Estimates for ideal, clean interfaces

film of B32 LiGa (111) on cubic PdCu3 (111) | ML-predicted r²SCAN+rVV10 | interfacial work of separation: 2 J m⁻²
film of CrB-type NiB (111) on orthorhombic CaAg (010) | ML-predicted r²SCAN+rVV10 | interfacial work of separation: 2.1 J m⁻²
Pm-3m YPd3(111) on P63/mmc K3As(10-10) | ML-predicted r²SCAN+rVV10 (remark: this method failed a lab check: work of separation) | interfacial work of separation: 1.11 J m⁻²
Cmcm YGe3(010) on C2/c ZrMo2O8(001) | ML-predicted r²SCAN+rVV10 (remark: this method failed a lab check: work of separation) | interfacial work of separation: 2.83 J m⁻²
film of NaCl-type PaAs (100) on full-Heusler Co2FeAl (111) | ML-predicted r²SCAN+rVV10 | interfacial work of separation: 4.11 J m⁻²
Pmmn RuB2(110) on R3c ZnSnO3(11-20) | ML-predicted r²SCAN+rVV10 (remark: this method failed a lab check: work of separation) | interfacial work of separation: 2.41 J m⁻²
Pm-3m SrMg(100) on P6222 TaGe2(0001) | ML-predicted r²SCAN+rVV10 | interfacial work of separation: 2.02 J m⁻²
film of cubic ScB12 (110) on cubic BaF2 (110) | ML-predicted r²SCAN+rVV10 (remark: this method failed a lab check: work of separation) | interfacial work of separation: 1.2 J m⁻²